About these data: all values are estimated by a machine-learned model of the named method and are neither calculated nor measured. Some random noise has been added.

In this work, the segregation energy (final minus initial energy as the dopant leaves the semiconductor interior for the best interface site) for the amorphous Lu0.8Nb0.2O1.7/Ge(001) heterointerface hosting Sn substituting for Ge (remark: an idealized interface; a learned potential made the glass) at the estimated r2SCAN level is -0.1 eV.
Applied to the S-on-Si substitution at the Si(001) face beneath a layer of Tl (remark: an idealized interface), estimated r2SCAN gives the dopant segregation energy (positive if the dopant prefers the semiconductor interior to every interface site) as about -2.9 eV.
Density functional theory with estimated r2SCAN puts the segregation energy for a single N interstitial placed at the Sr-on-SiGe(001) interface (remark: an idealized interface) at about -2.8 eV.
Estimated r2SCAN predicts the interface segregation energy for the S-on-Si substitution where In meets SiGe(001) (remark: an idealized interface) to be -1.6 eV.
Here the best-site segregation energy (interface minus semiconductor interior) for the PtGe2/Ge(001) interface with substitutional P (remark: an idealized interface) is given by estimated r2SCAN as -0.8 eV.
In this work, the bulk-to-interface segregation energy for the TiRh3/Si(001) heterointerface hosting Ge on a host lattice site (remark: an idealized interface) at the estimated r2SCAN level is 0.3 eV.
The predicted dopant segregation energy (best interface site relative to the semiconductor interior, negative if the interface is preferred) for N substituting for Ge sitting between the ZrSi2 film and the Ge(001) surface (remark: an idealized interface), using estimated r2SCAN, is about -3.3 eV.
With exchange and correlation described by estimated r2SCAN, the interface segregation energy (lowest-energy interface site minus semiconductor bulk site) for one W atom in an interstitial position sitting between the ZrN (rock salt) film and the Ge(001) surface (remark: an idealized interface) is -2.6 eV.
For ReSi on Si(111) with a single H interstitial at the interface (remark: an idealized interface), estimated r2SCAN gives the interfacial dopant segregation energy as -1.3 eV.
We report the estimated r2SCAN solute segregation energy (energy with the dopant at its preferred interface site less that with it in the semiconductor) for a single Co interstitial at the interface that SiGe(110) forms with Pt3Si (cementite type) (remark: an idealized interface) as -1.96 eV.
[estimated r2SCAN] The bulk-to-interface transfer energy (dopant energy at the best interface site minus that in the semiconductor) for one Pd atom in an interstitial position at the Sb/Ge(001) interface (remark: an idealized interface) is -1.01 eV.
The segregation energy (minimum dopant energy over interface sites minus its energy within the semiconductor) that estimated r2SCAN assigns to C substituting for Ge where Ni2Ga3 meets Ge(001) (remark: an idealized interface) is -0.4 eV.
The predicted interfacial segregation energy (energy at the preferred interface site, taking the semiconductor interior as zero) for an extra Mo atom between lattice sites sitting between the Ti2AlC (MAX phase) film and the SiGe(001) surface (remark: an idealized interface), using estimated r2SCAN, is about -2.91 eV.
For an extra F atom between lattice sites at the interface between Ga and Si(110) (remark: an idealized interface), the estimated r2SCAN best-site segregation energy is about -1.81 eV.
